| Compound | Symmetry | Functional | Result |
|---|---|---|---|
| rhombohedral Sc2GeTe (0001) surface | R-3m | an ML model of the study of adsorption in HSE06+D4 (starting from r²SCAN's structures) | adsorption energy of CO by HSE06+D4 -1.14 eV |
| tetragonal Tl2CdSnS4 (100) surface | I-4 | an ML model of the study of adsorption in HSE06+D4 (starting from r²SCAN+rVV10's structures) | adsorption energy of O by HSE06+D4 1.75 eV |